Surrogate-model predictions

{"formula": "InGaZnO4", "sg": "P2/m", "case": "Y_In substitution beside silicon at a gallium site, an ordered alloy", "xc": "ML-HSE06", "E_B (neutral) [eV]": 0.11}
{"formula": "Si3N4", "sg": "P63/m", "case": "interstitial Hf atoms, q = +1, β-phase", "xc": "ML-r2SCAN", "long-range migration barrier [eV]": 0.64}
{"formula": "SiGe, ordered as zinc blende (the real alloy is random)", "case": "S on Ge's site next to interstitial K", "xc": "surrogate HSE06", "pair binding energy for a Fermi level at the conduction band's bottom [eV]": 0.71}
{"formula": "silicon", "case": "interstitial Co paired with a N_i interstitial", "xc": "ML-HSE06", "Fermi-level-dependent binding energy at the valence band's top [eV]": 0.39}
{"formula": "monoclinic ZrO2", "case": "Nb on the Zr sublattice in the first coordination shell of Mo occupying one Zr site", "xc": "surrogate HSE06", "binding energy with pair and constituents neutral [eV]": 0.08}
{"formula": "rhombohedral YOF", "case": "interstitial As atoms with charge +3", "xc": "surrogate r2SCAN", "migration barrier [eV]": 1.87}
{"formula": "tetragonal SrTiO3", "case": "nearest-neighbour configuration of the Fe-on-Ti substitution and an empty Sr lattice site", "xc": "ML-predicted HSE06", "neutral binding energy [eV]": 0.38}
{"formula": "wurtzite GaN", "case": "nearest-neighbor pair of a Be atom at an interstitial site and O in place of one N atom", "xc": "ML-estimated HSE06", "binding energy for E_F pinned at the valence band's top [eV]": -1.23}
{"formula": "wurtzite AlN", "case": "Li at a site normally held by Al directly beside substitutional Fe on the Al site", "xc": "surrogate HSE06", "remark": "shallow levels aren't counted", "thermodynamic charge transition level (-1/-2) from the valence band [eV]": 1.94}
{"formula": "LaAlO3", "case": "I interstitial, q = +1, rhombohedral", "xc": "ML-r2SCAN", "migration barrier [eV]": 1.38}
{"formula": "bromellite (BeO)", "case": "nearest-neighbor pair of the O vacancy and W substituting for Be", "xc": "ML-predicted HSE06", "remark": "shallow levels aren't counted", "transition level above valence band (-1/-2) [eV]": 7.69}
{"formula": "GaSb", "sg": "F-43m", "case": "+2 state of interstitially diffusing Si, zinc-blende", "xc": "ML-estimated HSE06", "hopping barrier for long-range diffusion [eV]": 1.02}
{"formula": "bixbyite Y2O3", "case": "Hf_Y substitution paired with substitutional Sc on the Y sublattice", "xc": "ML-estimated HSE06", "remark": "shallow levels aren't counted", "E(+1/0) − E_VBM [eV]": 5.09}
{"formula": "diamond", "case": "vacancy of C next to interstitial Cl", "xc": "estimated HSE06", "remark": "shallow levels aren't counted", "ε(+1/0) above the valence band maximum [eV]": 0.92}
{"formula": "germanium", "case": "Te_Ge-Zn_Ge complex", "xc": "ML-HSE06", "binding energy when E_F lies at the conduction band's bottom [eV]": 1.45}
{"formula": "4H-SiC", "case": "Cl_C-Cl_Si complex", "xc": "surrogate HSE06", "binding energy (positive if they attract) (Fermi level at the valence band's top) [eV]": -2}
{"formula": "2H-WS2", "case": "nearest-neighbor pair of Ta at a W site and a Re atom occupying a W site", "xc": "estimated HSE06", "energy lowering upon pairing, Re_W(+1) + Ta_W(-1) → Re_W–Ta_W(0) [eV]": 0.43}
{"formula": "zinc-blende AlAs", "case": "interstitial P in the 0 charge state", "xc": "surrogate r2SCAN", "migration barrier [eV]": 0.96}
{"formula": "zinc-blende GaAs", "case": "Hf_Ga-As_i complex", "xc": "ML-HSE06", "binding energy when E_F lies at mid-gap [eV]": 0.56}
{"formula": "α-SnO", "case": "H_i-K_i complex", "xc": "ML-predicted HSE06", "binding energy with pair and constituents neutral [eV]": -0.05}
{"formula": "Hf0.5Zr0.5O2 in hafnia's polar orthorhombic form, with Hf and Zr in alternate (001) planes", "case": "Zn substituting for Zr next to an extra, interstitial F atom", "xc": "ML-predicted HSE06", "charge-conserving binding energy for Zn_Zr(-1) + F_i(0) → Zn_Zr–F_i(-1) [eV]": 1.17}
{"formula": "YF3", "sg": "Pnma", "case": "interstitial N atom in charge state +1, orthorhombic", "xc": "ML-r2SCAN", "energy barrier for diffusion (excluding formation) [eV]": 1.03}
{"formula": "zinc-blende ZnSe", "case": "Li on Zn's site next to Re on Zn's site", "xc": "ML-predicted HSE06", "binding energy of the neutral pair [eV]": 2.16}
{"formula": "hexagonal La2O3", "sg": "P-3m1", "case": "Mg_La substitution next to S replacing an O atom", "xc": "ML-HSE06", "binding energy for all-neutral constituents [eV]": 1.74}